Machine-learning estimates, not calculations

Task: estimate the ML-estimated r2SCAN+rVV10 result for CuS(0001) (P63/mmc)/ScCl3(0001) (R-3) (remark: this method failed a lab check: work of separation).
Answer: work of separation 0.42 J/m²

Q: What does ML-estimated r2SCAN+rVV10 give for P6/mmm FeSn(10-10) on R-3m TlSbTe2(0001) (remark: this method failed a lab check: work of separation)?
A: The work of separation is 0.67 J/m².

Task: estimate the ML-estimated r2SCAN+rVV10 result for TiH2(101) (I4/mmm)/TaC(100) (Fm-3m).
Answer: work of separation 2.01 J/m²

Task: estimate the ML-estimated r2SCAN+rVV10 result for Fe2B(101) (I4/mcm)/NbO(100) (Pm-3m).
Answer: work of separation 4.23 J/m²

Q: What does ML-estimated r2SCAN+rVV10 give for YSi2(101) (I41/amd)/La2BiO2(101) (I4/mmm)?
A: The work of separation is 1.84 J/m².

Task: estimate the ML-estimated r2SCAN+rVV10 result for ZrSiSe(001) (P4/nmm)/YbIn(110) (Pm-3m).
Answer: work of separation 1.08 J/m²

Q: What does ML-estimated r2SCAN+rVV10 give for Re(0001) (P63/mmc)/CoSn(20-21) (P6/mmm)?
A: The work of separation is 3.64 J/m².

Task: estimate the ML-estimated r2SCAN+rVV10 result for the Y(0001)/ZnTiO3(10−14) interface (remark: this method failed a lab check: a work of adhesion's change between two substrates).
Answer: work of separation 2.99 J/m²

Q: What does ML-estimated r2SCAN+rVV10 give for ZnF2(101) (P42/mnm)/Li2O(111) (Fm-3m)?
A: The work of separation is 0.62 J/m².

Q: What does ML-estimated r2SCAN+rVV10 give for Fm-3m YP(100) on Pm-3m BaZrO3(110) (remark: this method failed a lab check: work of separation)?
A: The work of separation is 1.09 J/m².

Task: estimate the ML-estimated r2SCAN+rVV10 result for the Cu(111)/C49-structured TiSi2(001) interface (remark: this method has passed no lab check, and failed one on pairs that react).
Answer: work of separation 2.96 J/m²

Q: What does ML-estimated r2SCAN+rVV10 give for LuS(100) (Fm-3m)/Sr3BiN(110) (Pm-3m) (remark: this method failed a lab check: work of separation)?
A: The work of separation is 0.46 J/m².

Task: estimate the ML-estimated r2SCAN+rVV10 result for KI(100) (Fm-3m)/BAs(100) (F-43m).
Answer: work of separation 0.37 J/m²

Task: estimate the ML-estimated r2SCAN+rVV10 result for Fm-3m Th(111) on I4/mcm CuAl2(101).
Answer: work of separation 2.69 J/m²

Task: estimate the ML-estimated r2SCAN+rVV10 result for P6/mmm YbSi2(11-20) on P63/mmc Hf2S(0001).
Answer: work of separation 2.85 J/m²

Q: What does ML-estimated r2SCAN+rVV10 give for Fd-3m Y2Ti2O7(100) on P42/nmc HfO2(001)?
A: The work of separation is 2.08 J/m².